Surrogate-model predictions

Compound & Method & Remark & Work of separation [J/m²] \\
\hline
Pm-3m ThRh3(111) on I41/amd TbPO4(110) & ML-r2SCAN+rVV10 & this method failed a lab check: work of separation & 1.53 \\
film of Pm$\bar{3}$m SrTl(110) on I$\bar{4}$2d CdSnP$_2$(110) & ML-r2SCAN+rVV10 & this method failed a lab check: work of separation & 1.53 \\
film of P$\bar{6}$m2 WN(10$\bar{1}$2) on F$\bar{4}$3m AlAs(110) & ML-r2SCAN+rVV10 & this method failed a lab check: work of separation & 2.46 \\
Fd-3m Ti2C(100) on Fm-3m ScAs(100) & ML-r2SCAN+rVV10 & - & 1.84 \\